Sc8CN3Se3 (space group No. 166)
functional: ML-r²SCAN
plasma frequency: 2.81 eV

Sr4Zr3TiSi3Sn9O36 (space group No. 141)
functional: ML-r2SCAN, quasi-harmonic to first order
mean linear thermal expansion at 300 K by r2SCAN: 4.9 10⁻⁶/K

non-crystalline 61.1TiO2·20.8Al2O3·18.1Ta2O5
functional: ML-r2SCAN+rVV10
remark: a learned potential made the glass
formation energy: -3.19 eV/atom

calcium fluoride (CaF2) (space group No. 141), (100) surface
functional: an ML model of the study of adsorption in HSE06 (starting from r2SCAN's structures)
adsorption energy of CO by HSE06: 0.03 eV

IrNiRhTi (space group No. 216)
functional: ML-r²SCAN
energy of formation: -0.58 eV per atom

PbSnO3–BaTiO3 heterointerface on SrTiO3(001)
functional: an ML model of a dielectric-dependent hybrid + spin-orbit coupling
remark: this method failed a lab check
hole barrier from the first layer into the second: 0.27 eV

CoMnTiGe (space group No. 216), (210) surface
functional: ML-r²SCAN
ionization potential: 3.98 eV

Ti12VNi2C3N5 (space group P3m1), (01-11) surface
functional: ML-r²SCAN
adsorption energy of H by r2SCAN: -1.23 eV

Fm-3m La(100) on Pmn21 Ag3PS4(010)
functional: ML-r2SCAN+rVV10 with HSE06 band edges
remark: this method failed a lab check
electron barrier: 0.96 eV

FeSn2Ge (space group P42/mnm), (201) surface
functional: ML-r²SCAN
work function: 4.30 eV

BrPdZr2F11 (space group C2/m)
functional: ML-HSE06
predicted band gap: 2.25 eV

Am3In2Si2 (space group No. 12)
functional: ML-r²SCAN
remark: without LO-TO splitting
top optical phonon: 315 cm⁻¹

Ru8Ir6Zn2Sc9Hf9 (space group No. 157), neutral hafnium vacancy defect, hafnium-rich environment
functional: ML-r²SCAN
defect formation energy: 3.05 eV

amorphous Ge10In6Te67Se17
functional: ML-r2SCAN+rVV10
remark: a learned potential made the glass
formation energy: -0.01 eV/atom

V(110)/monolayer MoS2 contact
functional: ML-r2SCAN+rVV10 with HSE06 band edges
remark: this method failed a lab check
electron barrier: 0.90 eV

N8H6ClI (space group No. 4)
functional: ML-r2SCAN+rVV10
energy of formation: -0.04 eV per atom